Estimated by a model fitted to DFT

Cmcm Fe$_{3}$Al$_{2}$Si$_{4}$(001) with a Pnma Ir$_{3}$Si$_{4}$(100) overlayer by estimated r2SCAN+rVV10 -> interfacial work of separation 4.2 J m⁻²
C2/m Nb$_{2}$Se(001) with a P6$_{3}$/mmc Re(10$\bar{1}$1) overlayer by estimated r2SCAN+rVV10 -> interfacial work of separation 2.8 J m⁻²
Pnma NiGe(101) on R-3m RbLaS2(10-14) by estimated r2SCAN+rVV10 (remark: this method failed a lab check: work of separation) -> interfacial work of separation 0.9 J m⁻²
Fm-3m Ag(100) on F-43m TmNiSb(100) by estimated r2SCAN+rVV10 (remark: this method failed a lab check: work of separation) -> interfacial work of separation 2 J m⁻²
Ibam SiSe$_{2}$(010) with a Pm$\bar{3}$m TbMg(100) overlayer by estimated r2SCAN+rVV10 (remark: this method failed a lab check: work of separation) -> interfacial work of separation 2.6 J m⁻²
Fd$\bar{3}$m LaPt$_{2}$(100) with a Fm$\bar{3}$m Cu(100) overlayer by estimated r2SCAN+rVV10 -> interfacial work of separation 2.9 J m⁻²
P2$_{1}$/c Ca$_{3}$WO$_{6}$(10$\bar{1}$) with a Fm$\bar{3}$m SrF$_{2}$(110) overlayer by estimated r2SCAN+rVV10 -> interfacial work of separation 1.1 J m⁻²
P$\bar{3}$m1 TiTe$_{2}$(0001) with a P6/mmm SrAg$_{5}$(0001) overlayer by estimated r2SCAN+rVV10 -> interfacial work of separation 1.1 J m⁻²
Pmc2$_{1}$ AlGaN$_{2}$(100) [wurtzite (11-20)] with a Cmcm ZrSi$_{2}$(001) overlayer by estimated r2SCAN+rVV10 (remark: this method failed a lab check: work of separation) -> interfacial work of separation 2.2 J m⁻²
C(001) (diamond structure)–Rh(001) interface by estimated r2SCAN+rVV10 (remark: this method failed its lab check) -> interfacial work of separation 4 J m⁻²
C2/m TaSb$_{2}$(20$\bar{1}$) with an Im$\bar{3}$m Nb(110) overlayer by estimated r2SCAN+rVV10 -> interfacial work of separation 2.9 J m⁻²
P4$_{2}$/mnm TaO$_{2}$(110) with a P4/mmm MnIr(110) overlayer by estimated r2SCAN+rVV10 -> interfacial work of separation 2.2 J m⁻²
Fm$\bar{3}$m NaCl(100) with a P4$_{2}$/mnm CoGa$_{3}$(100) overlayer by estimated r2SCAN+rVV10 (remark: this method failed a lab check: work of separation) -> interfacial work of separation 0.4 J m⁻²
Fm$\bar{3}$m K$_{2}$SiF$_{6}$(110) with a P4$_{2}$/mnm SnO$_{2}$(100) overlayer by estimated r2SCAN+rVV10 -> interfacial work of separation 0.3 J m⁻²
P6$_{3}$/mmc WSe$_{2}$(0001) with a Fm$\bar{3}$m Co$_{2}$MnGa(100) overlayer by estimated r2SCAN+rVV10 (remark: this method failed a lab check: work of separation) -> interfacial work of separation 1.2 J m⁻²
P6/mmm HfB2(11-20) on R-3m Ba2NF(0001) by estimated r2SCAN+rVV10 (remark: this method failed a lab check: work of separation) -> interfacial work of separation 1.3 J m⁻²